Machine-learning estimates, not calculations

At the surrogate r2SCAN+rVV10 level, hexagonal NiSb(10-10) deposited on trigonal Ta2C(10-10) shows a work of separation of 3.5 J/m².